Estimates from a network trained on simulations (not first-principles results):

Calculations on HfTi2NiPd2Al3 (Amm2) with ML-DFT-r2SCAN yield an absorptive part of the interband relative permittivity at 2 eV of 24. Calculations on Sc2Li2Sr (Immm) with ML-DFT-r2SCAN yield an absorptive part of the interband relative permittivity at 2 eV of 11. Calculations on Y3Pd2Al7 (R-3m) with ML-DFT-r2SCAN yield an absorptive part of the interband relative permittivity at 2 eV of 22. Calculations on Y2Pt4PdSn3 (P-4m2) with ML-DFT-r2SCAN yield an absorptive part of the interband relative permittivity at 2 eV of 13.